Approximate values from a learned model for materials that may not exist.

ML-r²SCAN+rVV10 run on amorphous (Zr₀.₇₃Te₀.₂₇)O₂ (remark: a learned potential made the glass) finished: density (d) = 5.4 g cm⁻³
ML-r²SCAN+rVV10 run on amorphous Ge25Se49Te26 (remark: a learned potential made the glass) finished: density (d) = 4.6 g cm⁻³
ML-r²SCAN+rVV10 run on amorphous Ta67Y21Si8La4 oxide (remark: a learned potential made the glass) finished: density (d) = 6.9 g cm⁻³
ML-r²SCAN+rVV10 run on amorphous Ti47Te38Nb10Bi5 oxide (remark: a learned potential made the glass) finished: density (d) = 4.9 g cm⁻³
ML-r²SCAN run on nickel-tantalum-gallium-boron glass (78 at.% Ni, 13 at.% Ta, 3 at.% Ga and 6 at.% B) (remark: a learned potential made the glass) finished: density (d) = 10.6 g cm⁻³
ML-r²SCAN+rVV10 run on amorphous Al-Ge-Si-O (cation ratio Al:Ge:Si = 64:31:5) (remark: a learned potential made the glass) finished: density (d) = 3.6 g cm⁻³
ML-r²SCAN run on calcium-titanium-yttrium glass (57 at.% Ca, 31 at.% Ti and 12 at.% Y) (remark: a learned potential made the glass) finished: density (d) = 2.4 g cm⁻³
ML-r²SCAN+rVV10 run on amorphous Si65B24Zr11 oxynitride with 10% N (remark: a learned potential made the glass) finished: density (d) = 2.5 g cm⁻³